Neither calculated nor measured, every value below is a machine-learned model's estimate of what the named method would find. Some random noise has been added.

At the ML-estimated r2SCAN level, the bulk-to-interface segregation energy for S at an interstitial site at the boundary between SiGe(110) and a film of IrSi (MnP type) (remark: an idealized interface) is about -2.9 eV.
The ML-estimated r2SCAN number for the segregation energy (best interface site versus semiconductor bulk, negative values favour pile-up) of an extra Pt atom between lattice sites at the SiGe(001) face beneath a layer of Y2Au (remark: an idealized interface) is -3.4 eV.
In ML-estimated r2SCAN, the segregation energy (dopant energy at the best interface site minus that inside the semiconductor) associated with substitutional B at the boundary between Si(110) and a film of Ru (remark: an idealized interface) is -1.7 eV.
In this work, the segregation energy per dopant atom for an interface between ZrCu5 and Si(111) containing a single Pt interstitial (remark: an idealized interface) at the ML-estimated r2SCAN level is -2.90 eV.
This section concerns one Si atom in place of a host Ge atom at the Pd2Si/Ge(111) interface (remark: an idealized interface), whose interface segregation energy (lowest-energy interface site minus semiconductor bulk site) in ML-estimated r2SCAN is -0.3 eV.
The dopant segregation energy obtained with ML-estimated r2SCAN for the Ga-on-Ge substitution placed at the Sc (hcp)-on-Ge(111) interface (remark: an idealized interface) is -0.3 eV.
The interface segregation energy (lowest-energy interface site minus semiconductor bulk site) for the Cu_i defect at an interface site in the Pd/SiGe(001) stack (remark: an idealized interface), according to ML-estimated r2SCAN, is -1.94 eV.
As for an extra O atom between lattice sites at the Sr/Si(110) interface (remark: an idealized interface), the interfacial segregation energy with ML-estimated r2SCAN comes out at -2.9 eV.
Evaluating the interface segregation energy (referenced to the dopant inside the semiconductor, negative if the best interface site attracts it) for the Na_i defect located at the Si(110)/LaGe (relaxed from COD 7222537) boundary (remark: an idealized interface) with ML-estimated r2SCAN gives -1.2 eV.
For the ScGa3 (relaxed from COD 1523115)/Ge(110) heterointerface hosting N on a host lattice site (remark: an idealized interface), the ML-estimated r2SCAN solute segregation energy (energy with the dopant at its preferred interface site less that with it in the semiconductor) is -1.8 eV.
For reference, the ML-estimated r2SCAN best-site segregation energy for Cr at an interstitial site in the interfacial region of Ti3Rh5/Si(110) (remark: an idealized interface) is -2.0 eV.
Evaluating the segregation energy (dopant energy at the best interface site minus that inside the semiconductor) for the Sn_Si substitutional defect at the Si(001) face beneath a layer of Ti2In5 (remark: an idealized interface) with ML-estimated r2SCAN gives -0.6 eV.
For interstitial Zn sitting between the Al film and the Si(111) surface (remark: an idealized interface), we find the ML-estimated r2SCAN segregation energy (dopant energy at the best interface site minus that inside the semiconductor) to be -2.12 eV.
The value we adopt for the ML-estimated r2SCAN dopant segregation energy (best interface site relative to the semiconductor interior, negative if the interface is preferred) of the As_Si substitutional defect located at the Si(001)/amorphous Ba0.8La0.2O1.1 boundary (remark: an idealized interface; a learned potential made the glass) is about 0.1 eV.
In the ML-estimated r2SCAN description of the S_i defect at the interface between YRh5 (relaxed from COD 1523668) and Si(110) (remark: an idealized interface), the segregation energy (best interface site versus semiconductor bulk, negative values favour pile-up) is about -2.81 eV.
What does ML-estimated r2SCAN give for the segregation energy (negative when the best interface site is more stable than a site inside the semiconductor) of an interface between amorphous Si0.9Ge0.1O2 and Si(001) containing the Zn interstitial (remark: an idealized interface; a learned potential made the glass)? about -3.7 eV.
Note on one Mn atom in an interstitial position placed at the CaGe-on-Si(001) interface (remark: an idealized interface): interface segregation energy (referenced to the dopant inside the semiconductor, negative if the best interface site attracts it) with ML-estimated r2SCAN is -1.1 eV.
